Approximate values: calculated results with some random noise added.

The predicted ΔE_seg (GaN bulk → interface) for Sn_Al or Sn_Ga at the Al0.25Ga0.75N/GaN(0001) interface (0.95×10¹⁴ per cm²), using approximate DFT (r2SCAN), is 0.06 eV.
For Li on the Zn site adjacent to Sn on the In site (Li_Zn–Sn_In) in InGaZnO4 (IGZO) (P2/m, #10, an ordered alloy), the E_bind (Li_Zn• + Sn_In• ⇌ (Li_Zn–Sn_In)••, positive = bound) expected from approximate hybrid DFT (HSE06) is about -0.1 eV.
Approximate dielectric-dependent hybrid + SOC predicts the ΔEc (BiInO3 relative to SrZr0.5Ti0.5O3) for the junction between SrZr0.5Ti0.5O3 and BiInO3, strained to SrZr0.5Ti0.5O3 (001) (remark: this method failed a lab check: barrier for electrons) to be about 0.1 eV.
Using approximate r2SCAN+rVV10 with HSE06 band edges, we find that the ΔEc (PbTiO3 relative to LaP) for P4mm PbTiO3(210) on Fm-3m LaP(100) is about 0.63 eV.
Approximate DFT (r2SCAN) interface segregation energy E_seg with respect to bulk Si for the Si0.5Ge0.5/Si(110) heterostructure with an interfacial Ge or Si atom replaced by Al (0.6×10¹⁴ per cm²) (remark: the alloy is an ordered stand-in): about -0.21 eV.
In this work, the W_sep for CuSe2(101) on RuAs2(101) (remark: this method failed a lab check: work of separation) at the approximate r2SCAN+rVV10 level is about 2.1 J/m2.
